Rough figures, taken from calculations and perturbed at random.

As for Mg migration by the interstitial mechanism in BeO (P63mc, wurtzite, charge +2) (remark: In r2SCAN a form with the displaced host atom further from the guest, or the host further rearranged, lies up to 0.2 eV below the lowest compact form), the Em in the (0 0 1) plane with approximate r²SCAN comes out at 0.40 eV.
Within the approximate r²SCAN approximation, the maximum saddle-point energy of jumps in which the solute moves for vacancy-assisted diffusion of substitutional Ni on Au sites in gold (Fm-3m, fcc) (remark: 2 of the search's elastic bands or relaxations gave no result, which could hide a lower path) takes the value about 1.15 eV.
We consider C in the Au matrix (T = 500 K), for which the approximate r²SCAN solute segregation energy at the strongest trapping site is about -0.24 eV.
The approximate r2SCAN+rVV10 value of the W_sep for GaN (10-10) [P63mc] on a 4H SiC (10-10) substrate is 3.2 J/m².
Turning to the Be-P pair (Be_C–P_C) in carbon (Fd-3m), the approximate HSE (-/0) thermodynamic transition level above the valence band edge amounts to about 2.2 eV.
Approximate r2SCAN+rVV10 with HSE06 band edges puts the Schottky barrier to the valence band for monolayer SnS on Cd(0001) (remark: this method failed a lab check: a barrier's change between two contacts, against spectra) at 1.8 eV.
For reference, the approximate HSE metastable (0/+) thermodynamic transition level below the conduction band edge for the B-N pair (B_Si–N_O) in zircon-type hafnium silicate (remark: B_Si–N_O(+1) has rearranged away from the named sites) is 4.3 eV.
Q: What is the approximate r2SCAN with HSE06 band edges Schottky barrier to the valence band for a MoN/GaSb (001) Schottky junction (remark: this method failed a lab check: a barrier's change between two contacts on one III–V crystal; this method failed a lab check: a barrier's change between two nitrides or other such compounds on Si or Ge)? A: about 0.17 eV.
The VBM of Ge relative to Si that approximate HSE assigns to the interface of germanium grown on (001) silicon is about 0.88 eV.
Result for O on P's site next to S on P's site in zinc-blende GaP (F-43m) (remark: the host may rearrange around O_P–S_P(0)), approximate HSE level, binding energy Eb (positive = bound) for O_P^{-} + S_P^{+} -> (O_P–S_P)^{0}: about 1.1 eV.
Within approximate r²SCAN, the (-/0) thermodynamic transition level above the valence band edge for the Ca-Sc pair (Ca_Hf–Sc_Hf) in monoclinic hafnia (P21/c) (remark: the host may rearrange around Ca_Hf–Sc_Hf(0); the host may rearrange around Ca_Hf–Sc_Hf(-1)) comes to 0.04 eV.
Within the approximate r²SCAN approximation, the dopant segregation energy (interface minus Si bulk) for a substitutional B impurity (Ge or Si site) at the Si0.75Ge0.25-on-Si(001) interface (0.84 × 10¹⁴ atoms per square centimeter) (remark: the alloy is an ordered stand-in) takes the value -0.1 eV.
In this work, the 3D migration barrier for Hf migration by the interstitial mechanism in SiC (F-43m, 3C, charge +4) at the approximate HSE level is 2.4 eV.
